Machine-learning estimates, not calculations

Mo2N(101) on a FeSi(110) substrate by estimated r2SCAN+rVV10 (remark: this method failed a lab check: work of separation) → ideal work of separation 4.97 J m⁻²
Pt3Si(11-1) on a PrCd(110) substrate by estimated r2SCAN+rVV10 → ideal work of separation 3.28 J m⁻²
Ir2P(110) on an Ag(100) substrate by estimated r2SCAN+rVV10 → ideal work of separation 2.69 J m⁻²
Nb2Se3(10-1) on a Nb5Se4(100) substrate by estimated r2SCAN+rVV10 → ideal work of separation 0.61 J m⁻²
NbGa3(001) on an orthorhombic CaSnO3(100) substrate by estimated r2SCAN+rVV10 (remark: this method failed a lab check: work of separation) → ideal work of separation 1.81 J m⁻²
R-3c NdAlO3(0001) on P-6m2 InSe(0001) by estimated r2SCAN+rVV10 → ideal work of separation 0.35 J m⁻²
HfRu(100) on a Sr3Ti2O7(001) substrate by estimated r2SCAN+rVV10 (remark: this method failed a lab check: work of separation) → ideal work of separation 1.46 J m⁻²
Pnma SrHfO3(010) on F-43m VFeSb(100) by estimated r2SCAN+rVV10 → ideal work of separation 1.76 J m⁻²